Predictions of a model fitted to DFT for known or invented materials.

orthorhombic PdIr5La8 [Fmmm] by ML-r²SCAN → enthalpy of formation -0.77 eV atom⁻¹
orthorhombic EuSeO3F [Pnma], (001) face, from the bulk band edges by ML-r²SCAN → E_vac − E_VBM 6.79 eV
glassy Se0.44Te0.27Sb0.16Ga0.13 by ML-r2SCAN+D3 (remark: a learned potential made the glass) → per-atom formation energy -0.21 eV atom⁻¹
triclinic La14Si12O45 [P1], (101) face by ML-r²SCAN → surface energy γ 1.00 J m-2
β-Al0.5Ga1.5O3/β-Al1.5In0.5O3 on a (010) β-AlIn0.25Ga0.75O3 substrate by an ML model of a dielectric-dependent hybrid+SOC (remark: this method failed a lab check) → conduction-band offset (β-Al1.5In0.5O3 minus β-Al0.5Ga1.5O3) 0.30 eV
orthorhombic WTa3 [Immm], tantalum–tungsten anti-site defect pair, charge: 0 by ML-r²SCAN → site-exchange energy for two neighboring atoms 0.04 eV
triclinic CaNbBa2O6 [P1] by ML-HSE06 → predicted band-gap energy 0.52 eV
GaVO2(OH)2 [C2/m], Cl on O's site by ML-HSE06 (remark: further charges may be stable) → (0/-1) level relative to the valence band maximum 2.91 eV
amorphous Si21Sb15As11Se53 by ML-r2SCAN+rVV10 (remark: a learned potential made the glass) → material density 4.04 g/cc
tetragonal IrBaNiS4 [P4122] by ML-r2SCAN+rVV10 → bulk modulus K 77 GPa
rhombohedral ZrCl2(0001)/tetragonal BaS3(100) heterojunction by ML-r2SCAN+rVV10 with HSE06 band edges → valence-band offset (ZrCl2 minus BaS3) 1.33 eV
monoclinic SbAs2Se6 [Cm] by ML-r²SCAN → modulus of elasticity in shear 9.3 GPa
monoclinic W6Mo4Se4O6F15 [C2/c] by ML-HSE06 → predicted band-gap energy 1.74 eV
Al0.125Ga0.875As0.375Sb0.625/In0.5625Ga0.4375As0.3125Sb0.6875 on a (110) Al0.875Ga0.125Sb substrate by ML-HSE06+SOC (remark: this method failed a lab check) → conduction-band offset (In0.5625Ga0.4375As0.3125Sb0.6875 minus Al0.125Ga0.875As0.375Sb0.625) 0.03 eV
In0.375Ga0.625As/GaAs0.5625Sb0.4375 on InP(001) by ML-HSE06+SOC (remark: this method failed a lab check) → conduction-band offset (GaAs0.5625Sb0.4375 minus In0.375Ga0.625As) 0.40 eV
HfSiO4(100)/Tl(0001) interface by ML-r2SCAN+rVV10 with HSE06 band edges → electron injection barrier 2.10 eV